Estimated by a model fitted to DFT

Calculations on the Se_O-O_i complex in HfO2 [Pca21] with estimated HSE06 (remark: shallow levels aren't counted) yield a ε(+2/0) referenced to the valence band edge of 2.13 eV.